compound & symmetry & method & formation energy [eV/atom] \\
\hline
Sr3Ca3Mg & P21/c, monoclinic & ML-DFT-PBEsol & 0.0 \\
ZnAs2TaS6 & P-31m, trigonal & ML-hybrid DFT (HSE06) & -0.5 \\